Machine-learning estimates for known or invented materials

formula & symmetry & case & theory & remark & result \\
\hline
hexagonal CdS & P6$_3$mc, No. 186 & S$_{\mathrm{i}}$ defect & ML-HSE06 & further charges may be stable & (0/+) CTL above the VBM 0.6 eV \\
P4/mmm BaNb7O9(001) on R-3m CdCN2(01-12) & - & - & ML-r2SCAN+rVV10 & this method failed a lab check & work of separation per unit area 0.9 J/m2 \\
trigonal SnTeO & P3m1, No. 156 & V$_{\mathrm{Sn}}$ defect & ML-r2SCAN+rVV10 with HSE06 band edges & further charges may be stable & (0/+) CTL above the VBM 0.3 eV \\
rhombohedral NaBiO$_2$ & R-3m, No. 166 & - & ML-r2SCAN+rVV10 & - & estimated bandgap 1.6 eV \\
tetragonal GaGe$_{22}$W$_7$O$_9$ & P4/mmm, No. 123 & - & ML-r2SCAN & - & estimated bandgap 0.0 eV \\
Ba3Cu2 & I4/mmm & (105) surface & ML-r2SCAN & - & surface energy γ 0.4 J/m2 \\
TaB/InGaP$_2$(001) metal-semiconductor junction & - & - & ML-r2SCAN with HSE06 band edges & this method failed a lab check & n-type barrier height 0.8 eV \\
SrTlSnMo2RhO10 & Cm & - & ML-HSE06 & - & estimated bandgap 2.2 eV \\
rhombohedral RbZr$_2$Sb$_3$O$_{12}$ & R-3c, No. 167 & (10-14)-oriented surface & ML-r2SCAN & - & ionization potential 6.0 eV \\
X1-Y$_2$SiO$_5$ & - & Co$_{\mathrm{Y}}$ defect & ML-r2SCAN with HSE06 band edges & further charges may be stable & acceptor ionization energy (−/0) 2.4 eV \\
La2Mo3O12 & C2/c & - & ML-r2SCAN & - & electron band mass 4 m₀ \\
triclinic Zn$_3$In$_2$Si$_6$P$_4$ & P-1, No. 2 & - & ML-r2SCAN & - & formation energy per atom -0.2 eV per atom \\